# Predictions of a model fitted to DFT

Compound & Space group & Theory & Result \\
\hline
BaO & Fm-3m & ML-HSE06, on the structure from r²SCAN+rVV10 & ion-clamped dielectric constant from the HSE06 hybrid functional 3.76 \\
Rb7NbAs4 & Pmn21 & ML-DFT-r2SCAN & electronic part of the relative permittivity at the r²SCAN level 5.48 \\